Estimated by a model fitted to DFT

When the C_Zr-C_Zr complex in monoclinic ZrO2 is calculated with ML-HSE06, the binding energy of the pair in charge state +1 is 1.61 eV.